# A fitted model's guesses for real and hypothetical materials (not simulated directly)

| Formula | Space group | Case | Method | Remark | Result |
|---|---|---|---|---|---|
| ZrNb$_{2}$Fe$_{5}$ intermetallic | R$\bar{3}$m | Vac$_\text{Fe}^{0}$ center, Fe-rich conditions | ML-DFT-r2SCAN | - | formation energy E$_{f}$ 2.10 eV |
| melt-quenched amorphous Zn$_{0.65}$Ta$_{0.35}$O$_{1.525}$ | - | - | ML-r²SCAN+rVV10 | a learned potential made the glass | density 6.85 g/cm3 |
| orthorhombic NiSi (111)/hexagonal Mg (10$\bar{1}$0) stack | - | - | ML-r²SCAN+rVV10 | this method failed a lab check | work of separation W$_{sep}$ 2.47 J/m² |
| C$_{18}$H$_{16}$FNO$_{2}$Se$_{2}$ | P$\bar{1}$ | - | ML-r²SCAN+rVV10 | - | conduction-band effective mass 5.6 mₑ |
| Ba$_{2}$Co$_{4}$O$_{7}$Cl | P$\bar{1}$ | - | ML-r²SCAN+U | - | shear modulus G 29.6 GPa |
| RbZn(CO$_{3}$)F | P$\bar{6}$c2 | - | ML-DFT-HSE06 | - | ion-clamped dielectric constant 2.40 |
| KNaBaCdI6 | Cc | - | ML-DFT-HSE06 | - | estimated E$_{g}$ 3.77 eV |
| I41/amd YSi2(001) on Pa-3 ZnSe2(110) | - | - | ML-r²SCAN+rVV10 with HSE06 band edges | this method failed a lab check | electron Schottky barrier 1.05 eV |
| La$_{14}$ZnCu$_{6}$Pd$_{3}$ intermetallic | R$\bar{3}$m | - | ML-DFT-r2SCAN | - | ρ(300 K) 182 μΩ·cm |
| Tc$_{3}$Ir intermetallic | Pm$\bar{3}$n | - | ML-r²SCAN, from the Fermi surface | - | average unscreened plasma frequency 5.50 eV |
| ZnSe (001)/NiBi$_{2}$ interface | - | - | ML-r²SCAN with HSE06 band edges | this method failed a lab check | electron Schottky barrier 1.18 eV |
| Sc$_{5}$Al$_{4}$ intermetallic | Pnma | - | ML-DFT-PBEsol | - | ρ(300 K) 146 μΩ·cm |
| Mo$_{2}$CrS$_{4}$ (molybdenum chromium sulfide) | P$\bar{3}$m1 | - | ML-r²SCAN+rVV10 | - | shear modulus G 37.3 GPa |
| interface between La (001) and ZnWO$_{4}$ (010) | - | - | ML-r²SCAN+rVV10 | this method failed a lab check | work of separation W$_{sep}$ 2.19 J/m² |
| P3221 SiO2(10-10) on Immm V3B4(001) | - | - | ML-r²SCAN+rVV10 | this method failed a lab check | work of separation W$_{sep}$ 3.71 J/m² |
| stack with a mixed oxide of samarium (75%) and thorium (25%) between amorphous SiO$_{2}$ and amorphous HfO$_{2}$ | - | - | ML-DFT-r2SCAN | a learned potential made the glass; this method failed a lab check; the HfO2 is largely crystalline | change in threshold voltage -0.455 V |
| SmIn3CuTe2O13 | Pc | - | ML-DFT-r2SCAN | - | conduction-band effective mass 3.4 mₑ |
| interface of Al$_{0.25}$Ga$_{0.75}$As$_{0.6875}$P$_{0.3125}$ with Zn$_{0.9375}$Mg$_{0.0625}$S, strained to Zn$_{0.875}$Cd$_{0.125}$Se (001) | - | - | ML-HSE06 + SOC | this method failed a lab check | valence band discontinuity ΔE$_{v}$ (positive if higher in the first layer) 1.22 eV |
| CaTa$_{7}$Hg$_{6}$SbO$_{27}$ | P$\bar{3}$1c | - | ML-DFT-HSE06 | - | ion-clamped dielectric constant 4.94 |
| interface between Rh (111) and Sr-terminated SrSnO$_{3}$ (010) | - | - | ML-r²SCAN+rVV10 | this method failed a lab check | work of separation W$_{sep}$ 1.03 J/m² |
| F-43m ScAuSn(100) on P-3m1 Ag2BaS2(0001) | - | - | ML-r²SCAN+rVV10 with HSE06 band edges | - | valence band discontinuity ΔE$_{v}$ (positive if higher in the film) 1.87 eV |
| Ba$_{2}$NaTi$_{3}$GaO$_{10}$ | C2 | - | ML-r²SCAN+rVV10 | - | estimated E$_{g}$ 2.79 eV |
| SrAlSiH | P3m1 | at 300 K | ML-DFT-r2SCAN | - | lattice thermal conductivity without isotope scattering 10.5 W/m·K |
| TlPbSbS$_{6}$ | P312 | (10$\bar{1}$2) slab | ML-DFT-r2SCAN | - | specific surface energy 0.21 J/m² |